monoclinic La2O5Ra2 (C2/m, monoclinic) / ML-DFT (r2SCAN) / vibrational free energy (200 K): 15.1 meV/atom